Machine-learning estimates, not calculations

At the surrogate r2SCAN+rVV10 level, R-3c Al2O3(0001) on a P6_3/mmc Na3P(0001) substrate shows a separation work of 2.15 J/m².
At the surrogate r2SCAN+rVV10 level, Pm-3m Ti3AlC(100) on a P4_2/mnm TiO2(100) substrate (remark: this method failed a lab check: work of separation) shows a separation work of 2.21 J/m².
According to surrogate r2SCAN+rVV10, P6/mmm NbB2(10-11) on a P4/nmm Ta2Se(001) substrate has a separation work of 0.67 J/m².
At the surrogate r2SCAN+rVV10 level, Fd-3m LiGa(110) on R-3m B6P(10-11) (remark: this method failed a lab check: work of separation) shows a separation work of 2.66 J/m².
At the surrogate r2SCAN+rVV10 level, P6_3/mmc Cr2AlC(10-10) on a F-43m GaN(110) substrate (remark: this method failed a lab check: work of separation) shows a separation work of 1.53 J/m².
At the surrogate r2SCAN+rVV10 level, P4/mmm CuAu(001) on a Pm-3m NbO(100) substrate shows a separation work of 3.82 J/m².
At the surrogate r2SCAN+rVV10 level, a La(111)/HfSi(111) stack (remark: this method has passed no lab check, and failed one on pairs that react) shows an ideal work of separation (W_sep) of 2.52 J/m².
At the surrogate r2SCAN+rVV10 level, Pnma SnSe(100) on a P4_2/mnm TiO2(101) substrate shows a separation work of 0.43 J/m².
According to surrogate r2SCAN+rVV10, Fd-3m Ge(111) on a R-3m TlBiS2(0001) substrate has a separation work of 0.6 J/m².
According to surrogate r2SCAN+rVV10, P63/mmc Re(10-10) on R-3m CuAlO2(01-12) (remark: this method failed a lab check: work of separation) has a separation work of 1.94 J/m².
According to surrogate r2SCAN+rVV10, Pm-3m YbIn(110) on a P4_2/mnm TaO2(100) substrate has a separation work of 1.3 J/m².
At the surrogate r2SCAN+rVV10 level, Fm-3m LaH2(111) on R-3m RbLuSe2(0001) (remark: this method failed a lab check: work of separation) shows a separation work of 0.17 J/m².